Surrogate-model predictions for real and hypothetical materials (not first-principles results)

| Compound | Symmetry | Functional | Result |
|---|---|---|---|
| In5V15Zr24Hf36 | Pmm2, no. 25 | ML-r²SCAN | reflectance R(λ_dip) 49.5 % |
| AlGa2Cu2NiZr3 | Amm2, no. 38 | ML-r²SCAN | 633 nm reflectance 53.5 % |